According to ML-r²SCAN, orthorhombic Sn₂B₂Mo₂O₃F₁₀ [No. 38] (at T = 300 K) has an isotopically pure κ_ph of 1.0 W m⁻¹ K⁻¹.

At the ML-HSE level, the (010) surface of C10H10Br2O2 [Cc] (from the bulk band edges) shows an ionization energy of 6.2 eV.

At the ML-r²SCAN level, a dilute Mg impurity in tetragonal Sn (tin) [No. 141] shows a ΔH_sol (elemental solute reference) of 0.0 eV.

According to ML-r2SCAN+rVV10, monoclinic CsTmMgSe₃ [No. 6] (at T = 300 K) has an isotopically pure κ_ph of 1.5 W m⁻¹ K⁻¹.